Estimates for ideal, clean interfaces

Task: estimate the ML-estimated r2SCAN+rVV10 result for CuTe(001) deposited on Cr2AlC(0001).
Answer: interfacial work of separation 2.18 J m⁻²

Q: What does ML-estimated r2SCAN+rVV10 give for Cs(100) deposited on Pt6Si5(001)?
A: The interfacial work of separation is 1.04 J m⁻².

Task: estimate the ML-estimated r2SCAN+rVV10 result for a film of Y(0001) on ZrSiO4(101) (remark: this method failed a lab check: a work of adhesion's change between two substrates).
Answer: interfacial work of separation 2.2 J m⁻²

Q: What does ML-estimated r2SCAN+rVV10 give for HfW2(110) deposited on LiGa(110)?
A: The interfacial work of separation is 3.17 J m⁻².

Task: estimate the ML-estimated r2SCAN+rVV10 result for P-3m1 Sb2Te(0001) on Pm-3m Na3OCl(100) (remark: this method failed a lab check: work of separation).
Answer: interfacial work of separation 0.42 J m⁻²

Task: estimate the ML-estimated r2SCAN+rVV10 result for TiRe(100) deposited on BPO4(100) (remark: this method failed a lab check: work of separation).
Answer: interfacial work of separation 1.06 J m⁻²

Q: What does ML-estimated r2SCAN+rVV10 give for a film of Cr(110) on Mo5Si3(101) (remark: this method has passed no lab check, and failed one on pairs that react)?
A: The interfacial work of separation is 4.08 J m⁻².

Task: estimate the ML-estimated r2SCAN+rVV10 result for Zr(10-10) deposited on Ba4Sb2O(001) (remark: this method failed a lab check: work of separation).
Answer: interfacial work of separation 1.63 J m⁻²

Q: What does ML-estimated r2SCAN+rVV10 give for P4/nmm LaOF(101) on R-3m Bi2Se3(0001)?
A: The interfacial work of separation is 0.38 J m⁻².

Q: What does ML-estimated r2SCAN+rVV10 give for Ni2B(101) deposited on RuO2(110)?
A: The interfacial work of separation is 2.57 J m⁻².

Q: What does ML-estimated r2SCAN+rVV10 give for PrCd(100) deposited on La2TiO5(100) (remark: this method failed a lab check: work of separation)?
A: The interfacial work of separation is 1.84 J m⁻².

Task: estimate the ML-estimated r2SCAN+rVV10 result for In(101) deposited on GaAs(110) (remark: this method failed a lab check: work of separation).
Answer: interfacial work of separation 0.73 J m⁻²

Q: What does ML-estimated r2SCAN+rVV10 give for P3221 SiO2(10-11) on F-43m BAs(110)?
A: The interfacial work of separation is 1.56 J m⁻².

Task: estimate the ML-estimated r2SCAN+rVV10 result for P43212 SiO2(101) on I-42d CuInS2(110).
Answer: interfacial work of separation 1.53 J m⁻²

Q: What does ML-estimated r2SCAN+rVV10 give for WSi2(001) deposited on ErSb(100)?
A: The interfacial work of separation is 1.68 J m⁻².

Q: What does ML-estimated r2SCAN+rVV10 give for CaZn2P2(10-11) deposited on KMgF3(100)?
A: The interfacial work of separation is 0.67 J m⁻².

Q: What does ML-estimated r2SCAN+rVV10 give for Im-3m Fe(100) on P-3m1 MgI2(01-11) (remark: this method failed a lab check: work of separation)?
A: The interfacial work of separation is 0.84 J m⁻².

Task: estimate the ML-estimated r2SCAN+rVV10 result for Fm-3m Co2MnSi(110) on Cmcm Sr3Sn2O7(100) (remark: this method failed a lab check: work of separation).
Answer: interfacial work of separation 0.82 J m⁻²

Q: What does ML-estimated r2SCAN+rVV10 give for XeF4(10-2) deposited on CsPbCl3(100)?
A: The interfacial work of separation is 0.55 J m⁻².

Task: estimate the ML-estimated r2SCAN+rVV10 result for ScGe(010) deposited on Zr(0001).
Answer: interfacial work of separation 2.66 J m⁻²

Q: What does ML-estimated r2SCAN+rVV10 give for Im-3m Li(100) on Cmcm ScSi(111)?
A: The interfacial work of separation is 1.39 J m⁻².

Task: estimate the ML-estimated r2SCAN+rVV10 result for GdInO3(10-10) deposited on YCuS2(100).
Answer: interfacial work of separation 1.03 J m⁻²

Task: estimate the ML-estimated r2SCAN+rVV10 result for SnS(100) deposited on cubic GaN(110).
Answer: interfacial work of separation 0.95 J m⁻²

Q: What does ML-estimated r2SCAN+rVV10 give for Tc(10-10) deposited on Al(100)?
A: The interfacial work of separation is 4.19 J m⁻².